AlAs0.875P0.125/GaAs0.6875P0.3125 on Ge(110) was studied in ML-HSE06 with spin–orbit coupling (remark: this method failed a lab check), where its conduction band step from AlAs0.875P0.125 to GaAs0.6875P0.3125 equals 0.06 eV.
β-Al1.25Ga0.75O3/β-Al1.5Ga0.5O3 on β-AlGaO3(001) was studied in an ML model of a dielectric-dependent hybrid with spin–orbit coupling (remark: this method failed a lab check), where its conduction band step from β-Al1.25Ga0.75O3 to β-Al1.5Ga0.5O3 equals 0.19 eV.